Neural-network predictions for known or invented materials:

The (0001) surface of KTe3O6F (R-3) (from the bulk band edges) was studied in ML-HSE06, where its VBM depth below vacuum equals 5.78 eV. The (100) surface plane of monoclinic Ba2Ga2SiO7 (P21) (from the bulk band edges) was studied in ML-r2SCAN, where its VBM depth below vacuum equals 3.68 eV.